Predictions of a model fitted to DFT for known or invented materials:

compound & symmetry & case & functional & remark & result \\
\hline
Ga7GeH12 & P21/c & - & ML-r2SCAN+rVV10 & - & electron effective mass 0.6 m₀ \\
Zr3Pt on top of a-ZrO2, with 7 O/nm² at the interface & - & - & ML-DFT (r2SCAN) & a learned potential made the glass; this method failed a lab check & effective work function 3.6 eV \\
orthorhombic UI2Br & Cmcm, no. 63 & - & ML-r2SCAN+rVV10 & - & hole effective mass m_h* 7 m₀ \\
CCl2Br & C2/m & - & ML-r2SCAN+rVV10 & - & E_f -0.2 eV atom⁻¹ \\
triclinic Ca3Zn2S4Cl2 & P-1, no. 2 & (11-1) surface, from the bulk band edges & ML-DFT (r2SCAN) & - & ionization energy 5.8 eV \\
SrIr3 & Pmmn & - & ML-DFT (r2SCAN) & - & predicted band gap 0.0 eV \\
tetragonal Sr2MnRhIn6 & I4/m, no. 87 & - & ML-r2SCAN+U & - & predicted band gap 0.0 eV \\
hexagonal TaInPt6 & P6/mmm, no. 191 & - & ML-DFT (r2SCAN) & - & predicted band gap 0.0 eV \\
hexagonal Nb2PtIn3 & P6_3/mmc, no. 194 & - & ML-DFT (r2SCAN) & - & r2SCAN plasma frequency 2.8 eV \\
monoclinic K5NbO5 & C2/c, no. 15 & - & ML-DFT (r2SCAN) & - & predicted band gap 2.8 eV \\
InLaN2 & Pna21 & (100) surface, from the bulk band edges & ML-DFT (r2SCAN) & - & ionization energy 3.6 eV \\
cubic Sr2La2CrO8 & P2_13, no. 198 & (210) surface & ML-DFT (r2SCAN) & - & ionization energy 5.0 eV \\
monoclinic SiIn2Te5 & P2_1/c, no. 14 & - & ML-r2SCAN+rVV10 & - & E_f -0.3 eV atom⁻¹ \\
ZrGa2/4H-SiC(000-1) contact & - & - & ML-r2SCAN with HSE06 band edges & this method failed a lab check & electron barrier height 1.6 eV \\
hexagonal KYTe2 & P6_3/mmc, no. 194 & (10-11) surface, from the bulk band edges & ML-r2SCAN+rVV10 & - & ionization energy 4.3 eV \\
CaMg5Co7Pd7Au42 & I4mm & - & ML-DFT (r2SCAN) & - & plasma frequency 4.0 eV \\
Ca3Bi2Rh4 & P4/mbm & - & ML-r2SCAN+rVV10 & - & plasma frequency 2.9 eV \\
Mn-doped Au at 650 K & - & - & ML-DFT (r2SCAN) & - & Gibbs energy of GB segregation 0.0 eV \\
orthorhombic SrAl2SiO3N2 & P2_12_12_1, no. 19 & (011) surface, from the bulk band edges & ML-hybrid DFT (HSE06) & - & ionization energy 6.2 eV \\
Na3CuNb4O12 & P-4m2 & - & ML-DFT (r2SCAN) & - & predicted band gap 0.3 eV \\
Ni4B3/H-terminated diamond(001) contact & - & - & ML-DFT (r2SCAN) & - & energy per unit interface area 2.3 J m⁻² \\
a-B20.9Si14.8K2.3O62 & - & - & ML-r2SCAN with HSE06's shift & a learned potential made the glass; this method failed a lab check & predicted E_g (Tauc) 7.9 eV \\
Mg2Ti2N & R-3m & (01-15) surface & ML-DFT (r2SCAN) & - & vacuum work function 3.8 eV \\
tetragonal ScNiAu2 & I-4m2, no. 119 & - & ML-DFT (r2SCAN) & - & α_V/3 at 300 K 14 ppm/K \\